Estimates for ideal, clean interfaces

We ran surrogate r2SCAN+rVV10 on an Al(111) coating on ilmenite-structured MgTiO₃(0001) (remark: this method failed a lab check: a work of adhesion's change between two substrates) and found that its work of separation is 0.71 J/m². We ran surrogate r2SCAN+rVV10 on Tc(0001) [P6₃/mmc] grown on Tb(101̄1) [P6₃/mmc] and found that its work of separation is 3.48 J/m². We ran surrogate r2SCAN+rVV10 on Co(101̄1) [P6₃/mmc] grown on Sn(101) [I4₁/amd] and found that its work of separation is 2.87 J/m². We ran surrogate r2SCAN+rVV10 on P63/mcm Zr5Si3(10-10) on R-3m YOF(0001) (remark: this method failed a lab check: work of separation) and found that its work of separation is 1.04 J/m². When Ti₂InN(0001) [P6₃/mmc] grown on ZnSe(110) [F4̄3m] is calculated with surrogate r2SCAN+rVV10 (remark: this method failed a lab check: work of separation), the work of separation is 2.67 J/m². When P4/mmm PdHg(101) on P-6m2 TaN(11-20) is calculated with surrogate r2SCAN+rVV10, the work of separation is 2.6 J/m². We ran surrogate r2SCAN+rVV10 on Ta₅Ge₃(110) [I4/mcm] grown on Cs₂ZrCl₆(110) [Fm3̄m] (remark: this method failed a lab check: work of separation) and found that its work of separation is 0.59 J/m². We ran surrogate r2SCAN+rVV10 on Ca(110) [Fm3̄m] grown on Ga₂O₃(100) [C2/m] (remark: this method failed a lab check: work of separation) and found that its work of separation is 1.33 J/m². When ZnPdF₆(011̄2) [R3̄] grown on LaAlO₃(0001) [R3̄c] is calculated with surrogate r2SCAN+rVV10, the work of separation is 1.39 J/m². When Cu(100) [Fm3̄m] grown on ScSe(100) [Fm3̄m] is calculated with surrogate r2SCAN+rVV10, the work of separation is 1.45 J/m². We ran surrogate r2SCAN+rVV10 on CuGaO₂(011̄2) [R3̄m] grown on Pb₂OClF(010) [Cmme] and found that its work of separation is 0.64 J/m². When P63/mmc Ta2GaC(0001) on Pm-3m Fe4N(100) is calculated with surrogate r2SCAN+rVV10, the work of separation is 5.35 J/m². We ran surrogate r2SCAN+rVV10 on Ru(101̄0) [P6₃/mmc] grown on Zr₃Ge(100) [P4₂/n] and found that its work of separation is 4.79 J/m². We ran surrogate r2SCAN+rVV10 on ThRh₃(100) [Pm3̄m] grown on Ca₃WO₆(001) [P2₁/c] (remark: this method failed a lab check: work of separation) and found that its work of separation is 2.11 J/m². We ran surrogate r2SCAN+rVV10 on PbSe(100) [Fm3̄m] grown on Ca₂ZnN₂(001) [I4/mmm] and found that its work of separation is 0.65 J/m². When MgAu(100) [Pm3̄m] grown on ZnGa₂Te₄(100) [I4̄] is calculated with surrogate r2SCAN+rVV10 (remark: this method failed a lab check: work of separation), the work of separation is 0.97 J/m².